Learned estimates of DFT results for possibly hypothetical materials:

| Formula | Space group | Method | Plasma frequency [eV] |
|---|---|---|---|
| La4 Sb1 Sn1 | P4/mmm, #123 | ML-r²SCAN | 2.71 |